A fitted model's guesses.

At the ML-r²SCAN+rVV10 level, Fm-3m YN(100) on I4/mmm Ba2SnO4(001) (remark: this method failed a lab check) shows a work of separation of 0.69 J/m².